Surrogate-model predictions

With ML-r2SCAN+rVV10, we obtain for SrMg2N2(10-11) on PbO(100) a W_sep of 0.43 J m⁻². With ML-r2SCAN+rVV10, we obtain for P4132 Ta3Al2C(100) on Fm-3m Ni(100) a W_sep of 4.76 J m⁻². With ML-r2SCAN+rVV10, we obtain for the Al(001)/β-gallia-structured Ga2O3(100) interface (remark: this method failed a lab check: a work of adhesion's change between two substrates) a W_sep of 0.69 J m⁻². With ML-r2SCAN+rVV10, we obtain for ScGe(001) on Ag(111) a W_sep of 1.76 J m⁻². With ML-r2SCAN+rVV10, we obtain for Tl(0001) on In2O3(01−12) (corundum structure) (remark: this method failed a lab check: a work of adhesion's change between two substrates) a W_sep of 0.92 J m⁻². Calculations on Cu3Al(100) on Cs(111) with ML-r2SCAN+rVV10 yield a W_sep of 0.83 J m⁻². With ML-r2SCAN+rVV10, we obtain for CoB(001) on LaSn3(111) a W_sep of 2.8 J m⁻². Calculations on P-6m2 NbN(10-10) on I4/mmm In(101) with ML-r2SCAN+rVV10 yield a W_sep of 1.09 J m⁻². With ML-r2SCAN+rVV10, we obtain for CaO(100) on AgScSe2(10-14) a W_sep of 0.67 J m⁻². Calculations on Mo3Si(100) on HfB2(11-20) with ML-r2SCAN+rVV10 yield a W_sep of 5.05 J m⁻². Calculations on TiB(101) on CuPN2(100) with ML-r2SCAN+rVV10 (remark: this method failed a lab check: work of separation) yield a W_sep of 4.86 J m⁻². With ML-r2SCAN+rVV10, we obtain for Sb(0001) on ScPt3(111) a W_sep of 1.79 J m⁻². With ML-r2SCAN+rVV10, we obtain for TaNi3(100) on Pd5B2(100) a W_sep of 3.68 J m⁻². Calculations on AuSn4(010) on Na2PtO2(001) with ML-r2SCAN+rVV10 (remark: this method failed a lab check: work of separation) yield a W_sep of 0.46 J m⁻². With ML-r2SCAN+rVV10, we obtain for Pd5B2(100) on Os(0001) a W_sep of 4.19 J m⁻². With ML-r2SCAN+rVV10, we obtain for TaSb2(20-1) on Hf2Ge(211) a W_sep of 2.21 J m⁻². With ML-r2SCAN+rVV10, we obtain for P63/mmc MnAs(10-10) on R-3m Bi4Se3(0001) a W_sep of 0.51 J m⁻². With ML-r2SCAN+rVV10, we obtain for Ag(111) on MgTe(11-20) (remark: this method failed a lab check: work of separation) a W_sep of 0.71 J m⁻². Calculations on VTc(110) on MgAl2Se4(0001) with ML-r2SCAN+rVV10 (remark: this method failed a lab check: work of separation) yield a W_sep of 0.79 J m⁻². Calculations on Yb(111) on TiC(100) with ML-r2SCAN+rVV10 yield a W_sep of 2.12 J m⁻². With ML-r2SCAN+rVV10, we obtain for Fm-3m TiN(100) on P4/mmm MnPd(101) a W_sep of 1.83 J m⁻². With ML-r2SCAN+rVV10, we obtain for CuAu3(111) on BaSnO3(100) (remark: this method failed a lab check: work of separation) a W_sep of 1.28 J m⁻². Calculations on CaMg2As2(0001) on RbLaS2(0001) with ML-r2SCAN+rVV10 yield a W_sep of 0.28 J m⁻². Calculations on hexagonal GaN(0001)A on Ca2SnO4(010) with ML-r2SCAN+rVV10 yield a W_sep of 2.49 J m⁻². With ML-r2SCAN+rVV10, we obtain for P6/mmm SrAg5(0001) on I4/m Ti5Te4(100) a W_sep of 0.82 J m⁻². Calculations on RbO(001) on BaZrO3(110) with ML-r2SCAN+rVV10 yield a W_sep of 0.34 J m⁻². Calculations on MgF2(100) on AlTaO4(010) with ML-r2SCAN+rVV10 yield a W_sep of 1.05 J m⁻². Calculations on V3S(100) on CoAl(110) with ML-r2SCAN+rVV10 yield a W_sep of 3.46 J m⁻². Calculations on PdTe2(0001) on HgF2(111) with ML-r2SCAN+rVV10 (remark: this method failed a lab check: work of separation) yield a W_sep of 0.8 J m⁻². With ML-r2SCAN+rVV10, we obtain for MnF2(100) on AgScO2(01-12) a W_sep of 0.81 J m⁻². With ML-r2SCAN+rVV10, we obtain for K2PtCl4(001) on ScTaO4(11-1) a W_sep of 0.26 J m⁻². With ML-r2SCAN+rVV10, we obtain for P63/m Nb3Se4(10-10) on Pm-3m HfRu(110) a W_sep of 1.98 J m⁻².